Q: What does ML-r2SCAN give for La6Al2Ga3Ag (space group I4/mmm)?
A: The free-carrier plasma frequency is 2.65 eV.

Q: What does ML-HSE06 + SOC give for the AlAs1−xPx (x = 0.1875)/InxAl1−xP (x = 0.1875) heterojunction, strained to GaP (110) (remark: this method failed a lab check)?
A: The barrier height for holes going from the first layer to the second layer is 0.42 eV.

Task: estimate the ML-r²SCAN+rVV10 result for glassy GaOxNy (N/(N+O) = 0.45) (remark: a learned potential made the glass).
Answer: ρ 5.30 g/cm³

Q: What does ML-r²SCAN+rVV10 give for Cs3RbOs2Br10O (space group C2/c)?
A: The hole mass is 5.7 m₀.

Q: What does ML-HSE06 give for the (001) Tb2MgZrO6 surface (space group P2_1/c) (from the bulk band edges) (remark: 4f levels left out)?
A: The ionization potential is 6.23 eV.

Task: estimate the ML-r²SCAN+rVV10 result for BL NbFeSe4 (remark: this method failed a lab check).
Answer: ideal work of separation 0.356 J m-2

Task: estimate the ML-r2SCAN result for Mn as a dilute alloying solute in boron (space group Im-3m).
Answer: E_sol relative to the pure solute element -0.05 eV

Q: What does ML-r2SCAN give for HfZrGa2S8 (space group P1)?
A: The predicted bandgap energy is 1.29 eV.

Q: What does ML-r2SCAN give for Pd8As2P (space group C2/m)?
A: The modulus of elasticity in shear is 30.2 GPa.

Task: estimate the ML-r²SCAN+rVV10 result for the (100) HgGaAlS4 surface (space group I-4).
Answer: ionization potential 6.66 eV

Task: estimate the ML-r2SCAN result for Dy3NiGaS7 (space group P6_3).
Answer: total (electronic + ionic) dielectric constant 15.5

Task: estimate the ML-r²SCAN+rVV10 result for Cs2HgI2F2 (space group I4/mmm).
Answer: bulk modulus B 19.7 GPa